Estimates from a network trained on simulations for possibly hypothetical materials (not calculations).

Calculations on a largely disordered TaMo gate electrode on amorphous HfO2 with ML-r²SCAN (remark: a learned potential made the glass) yield an unrelaxed W_ad of 3.1 J/m².
With ML-HSE06+D3, we obtain for monoclinic GeSe (germanium selenide) (No. 10) a formation enthalpy of -0.2 eV/atom.
With ML-r2SCAN+rVV10, we obtain for R32 Ga7Te10(01-12) on P-4m2 Ga2AsP(100) [zincblende (110)] (remark: this method failed a lab check) a W_sep of 0.6 J/m².
Calculations on P-6m2 NbN(10-10) on P42/mnm SnO2(100) with ML-r2SCAN+rVV10 (remark: this method failed a lab check) yield a W_sep of 1.6 J/m².
Calculations on V_N in orthorhombic AlSi3N5 (No. 36) with ML-r2SCAN with HSE06 band edges (remark: further charges may be stable) yield a charge-state transition level (−/0) referenced to the VBM of 3.7 eV.
With ML-r²SCAN, we obtain for tetragonal Zr2Mn8Zn3Pt27 (No. 123) a modulus of rigidity of 85 GPa.
Calculations on SiO2/HfO2 (amorphous, oxide dipole layer with Ge/Pm = 75/25) with ML-r²SCAN (remark: a learned potential made the glass; this method failed a lab check; the HfO2 is largely crystalline) yield a V_th shift of -0.18 V.
Calculations on a largely disordered CaZr gate electrode on amorphous HfSiO4 with ML-r²SCAN (remark: a learned potential made the glass; this method failed a lab check) yield an effective work function of 3.6 eV.
With ML-r2SCAN+rVV10, we obtain for a-Ta–Si–H (46 at.% Ta, 22 at.% Si and 32 at.% H, 1.751 g/cc) (remark: a learned potential made the glass) an energy of formation from the elements of -0.1 eV/atom.
Calculations on Pt (001) on top of YB-ended YB2 (11−21) with ML-r2SCAN+rVV10 (remark: this method failed a lab check) yield a W_sep of 4.7 J/m².
Calculations on FeB4 on Si(001), with segregated Hf with ML-r²SCAN yield an interfacial energy of 1.0 J/m².
Calculations on V_O migration in gadolinium zirconate pyrochlore (ion charge: -2, path: the easiest) with ML-HSE06 on a learned potential's paths yield an activation energy for migration of 0.6 eV.